Machine-learning estimates, not calculations

SnO2 [P42/mnm], interstitial W diffusion, rutile, charge +4; surrogate r2SCAN; diffusion barrier: 1.38 eV